Approximate values from a learned model for possibly hypothetical materials:

Crystal  Symmetry  Method  Solar absorptance of an opaque sample [%]
Hf3Pt12Al  #123  ML-DFT-r2SCAN  45
Zr3Fe5Al  #193  ML-DFT-r2SCAN  40
RhPdGe  #216  ML-DFT-r2SCAN  41
Pd12Ni3Al  #220  ML-DFT-r2SCAN  29